Surrogate-model predictions

{"formula": "tetragonal GeO2(101) on top of tetragonal BaTe3(100)", "xc": "surrogate r²SCAN+rVV10", "work of separation [J/m²]": 0.73}
{"formula": "cubic LaNi2(100) on top of cubic Ag(110)", "xc": "surrogate r²SCAN+rVV10", "work of separation [J/m²]": 2.27}
{"formula": "P63/mmc Lu(10-10) on Fm-3m TbN(100)", "xc": "surrogate r²SCAN+rVV10", "remark": "this method failed a lab check: work of separation", "work of separation [J/m²]": 2.5}
{"formula": "TiSi2(010) [Cmcm] on top of tetragonal TlInTe2(110)", "xc": "surrogate r²SCAN+rVV10", "remark": "this method failed a lab check: work of separation", "work of separation [J/m²]": 1.59}